Hf₂MnO₅ in Cmcm
functional: ML-HSE
ε∞: 3.67

Li₂MgSiSe₄ in Cm
functional: ML-r2SCAN+rVV10
shear modulus G: 13.8 GPa

(101̄1) ordered SbPt₂Ga₀.₅Al₀.₅ surface in P3̄m1
functional: ML-r²SCAN
work function φ: 4.68 eV

ScNi4Al8 in I4/mmm
functional: ML-r²SCAN
heat of formation: -0.61 eV per atom

Bi₂Al₉CaSb₇Se in R3m
functional: ML-r²SCAN
average lattice thermal conductivity κL at 300 K without isotope scattering (Boltzmann transport equation, r2SCAN): 13.0 W/(m K)

K2PuOBr5 in Pnma
functional: ML-r2SCAN+rVV10
me*: 21.1 m_e

rocksaline MgMoN₂(101̄4)/orthorhombic GeS(001) interface
functional: ML-r2SCAN+rVV10
remark: this method failed a lab check
work per unit area to separate the interface into two free surfaces: 1.15 J/m2

Al₂RhY in Cmcm
functional: ML-r²SCAN
bulk elastic modulus: 98 GPa

interface of Ge with Si₁₋ₓGeₓ (x = 0.40625) grown on GaAs(001)
functional: ML-HSE06 with spin–orbit coupling
remark: this method failed a lab check
band offset CBM(second layer) − CBM(first layer): -0.36 eV

Si₄Te₄W₃S₅ in P1̄
functional: ML-HSE
estimated band gap: 1.17 eV

non-crystalline As₀.₂₇Se₀.₇₃
functional: ML-r2SCAN with HSE06's shift
remark: a learned potential made the glass; this method failed a lab check
estimated Tauc bandgap Eg: 1.54 eV

Ir(111)–corundum-type Ga₂O₃(0001) interface
functional: ML-r2SCAN+rVV10 with HSE06 band edges
Ec − EF at the interface: 2.37 eV

non-crystalline Ga₀.₀₉Si₀.₁₁Sb₀.₄₅Te₀.₃₅
functional: ML-r2SCAN+D3
remark: a learned potential made the glass
formation energy per atom: -0.01 eV per atom

Si₄CN₄ in Pna2₁, C vacancy hopping, ion charge: 2, path: the easiest
functional: ML-HSE06 on a learned potential's paths
E_mig: 3.61 eV

film of HfTl on Al₂O₃
functional: ML-r²SCAN
remark: a learned potential made the glass
work per unit area to separate the interface without relaxation: 0.87 J/m2

Ga₄Ti₃Sc₂ in P2₁/c
functional: ML-r²SCAN
estimated band gap: 0.00 eV

TaSbO4 in I41/amd, at 300 K
functional: ML-r²SCAN
lattice thermal conductivity κl in the absence of isotopic disorder: 3.07 W/(m K)

ZrTeS₄ in P2/m
functional: ML-HSE
ε∞: 10.5

Al5Sb3Te3 in Pm, neutral Sb vacancy, Sb-rich
functional: ML-r2SCAN+rVV10
formation energy: 3.35 eV

Am3AgSnS7 in P63, at 300 K
functional: ML-r²SCAN
lattice thermal conductivity κl in the absence of isotopic disorder: 1.17 W/(m K)

film of Na₃Ba on HfO₂
functional: ML-r²SCAN
remark: a learned potential made the glass; this method failed a lab check
metal gate effective work function: 3.25 eV

(011̄3) Au₂Ca surface in P3̄m1
functional: ML-r²SCAN
γ_surf: 0.66 J/m2

(0001) CrScTeO₆ surface in P3̄1c
functional: ML-r²SCAN
valence band maximum below the vacuum level: 6.86 eV

TiN(001)–ZnWO₄(010) interface
functional: ML-r2SCAN+rVV10
remark: this method failed a lab check
reversible work per unit area to separate the interface into two free surfaces: 1.10 J/m2

PaAmS₄ in R3̄m
functional: ML-r2SCANh
ε∞: 8.9

non-crystalline Si₀.₇₂K₀.₁₆B₀.₁₂O₁.₇
functional: ML-r²SCAN
remark: a learned potential made the glass
static relative permittivity εr: 4.76

(111) CoBe₅O₆ surface in C2/m, from the bulk band edges
functional: ML-HSE
valence band maximum below the vacuum level: 6.33 eV

GaMnN₂ in P4̄m2
functional: ML-HSE
estimated band gap: 0.00 eV

Cu₂LaGeN in Cmcm
functional: ML-r²SCAN
αV/3 at 300 K: 12.9 ×10⁻⁶ K⁻¹

BMo₂ in P3̄m1
functional: ML-GGA-PBEsol
ρ(300 K): 13.0 uOhm cm

Al₁₆Sn₇Y₆ in Fm3̄m
functional: ML-r²SCAN
αV/3 at 300 K: 14.4 ×10⁻⁶ K⁻¹

(110) SnInPt surface in F4̄3m
functional: ML-RPBE
*OH adsorption energy ΔE from RPBE: 0.16 eV